Estimated by a model fitted to DFT

[ML-predicted HSE06] alpha-aluminium oxide, interstitial H paired with an In substitutional on Al (remark: shallow levels aren't counted): trap level Et − Ev (−1/+1) = 5.28 eV
[ML-predicted HSE06] o-hafnium dioxide (space group Pca21), interstitial F paired with a C substitutional on O: binding energy for (C_O-F_i)⁻³ formed from C_O⁻² + F_i⁻¹ (positive if bound) = 0.01 eV